Machine-learning estimates, not calculations

[ML-estimated HSE06] In0.5Ga0.5As, with In and Ga in alternate (001) planes (the real alloy is mostly random), nearest-neighbor pair of interstitial nickel and phosphorus in place of one arsenic atom: reaction energy gain for P_As(0) + Ni_i(0) → P_As–Ni_i(0) = 0.15 eV
[estimated HSE06] cubic BN, interstitial O in the first coordination shell of one Hf atom in place of a host B atom: binding energy (positive if they attract) (Fermi level at the valence band's top) = 0.98 eV
[estimated HSE06] silicon, P_Si-Cu_i pair: binding energy associated with P_Si(+1) + Cu_i(+1) → P_Si–Cu_i(+2) = -0.46 eV
[estimated HSE06] low quartz (SiO2), complex of a single P atom replacing Si and the Li_i defect at nearest-neighbour separation: charge-conserving binding energy for P_Si(+1) + Li_i(+1) → P_Si–Li_i(+2) = -1.33 eV
[estimated HSE06] wurtzite AlN, Mo on Al's site next to Y on Al's site: pair binding energy for a Fermi level at the conduction band's bottom = 0.46 eV
[ML-HSE06] 2H-MoS2, substitutional Ti on the Mo site as a nearest neighbour of the Hf-on-Mo substitution: association energy for Hf_Mo(-1) + Ti_Mo(0) → Hf_Mo–Ti_Mo(-1) = 0.29 eV
[surrogate HSE06] wurtzite GaN, complex of substitutional germanium on the gallium sublattice and interstitial lithium: binding energy of the +2 complex = -0.48 eV
[ML-estimated HSE06] InGaZnO4 in P2/m, nearest-neighbor pair of Li in place of one Ga atom and I in place of one O atom, an ordered alloy: charge-neutral pair binding energy = 4.29 eV
[ML-predicted HSE06] HfO2 in Pca21, Al_Hf substitution paired with a hafnium atom at an interstitial site: binding energy (positive if they attract) (Al_Hf(-1) + Hf_i(+3) → Al_Hf–Hf_i(+2)) = 1.73 eV
[ML-estimated HSE06] β-Ga2O3, first-neighbour pair formed by the Sn_Ga substitutional defect and substitutional Mo on the Ga site: energy gain upon Mo_Ga(0) + Sn_Ga(+1) → Mo_Ga–Sn_Ga(+1) = -0.03 eV
[estimated HSE06] anatase TiO2, Ni at an interstitial site and interstitial Li side by side: binding energy for Li_i(+1) + Ni_i(+2) → Li_i–Ni_i(+3) = -0.1 eV
[ML-estimated HSE06] zinc-blende GaAs, copper at a gallium site next to phosphorus in place of one gallium atom: complex binding energy, Cu_Ga(-2) + P_Ga(+2) → Cu_Ga–P_Ga(0) = 1.21 eV
[ML-estimated HSE06] 4H-SiC, Cl in place of one C atom beside a Cd_C substitution: binding energy of the pair in charge state -1 = 1.41 eV
[ML-HSE06] α-Al2O3, 1NN complex of Ga at a site normally held by Al with Ba at a site normally held by Al: pair binding energy at total charge +1 = 0.28 eV
[estimated HSE06] monoclinic ZrO2, B in place of one Zr atom paired with Si replacing an O atom: fixed-charge binding energy for B_Zr(-1) + Si_O(-1) → B_Zr–Si_O(-2) = 1.99 eV
[surrogate HSE06] zinc-blende CdTe, interstitial C next to interstitial H: complex binding energy for total charge 0 = 1.01 eV
[ML-HSE06] fluorite CaF2, V_Ca-Cr_i pair: binding energy associated with v_Ca(-2) + Cr_i(+1) → v_Ca–Cr_i(-1) = 1.89 eV
[ML-HSE06] Hf0.5Zr0.5O2 in hafnia's polar orthorhombic form, with Hf and Zr in alternate (001) planes, nearest-neighbor pair of substitutional Sc on the Hf sublattice and substitutional Re on the Zr sublattice: binding energy of the complex formed via Re_Zr(-2) + Sc_Hf(-1) → Re_Zr–Sc_Hf(-3) = -0.16 eV
[estimated HSE06] bixbyite In2O3, Ca on the In sublattice as a nearest neighbour of an extra Cu atom between lattice sites: energy lowering upon pairing, Ca_In(-1) + Cu_i(+1) → Ca_In–Cu_i(0) = 0.77 eV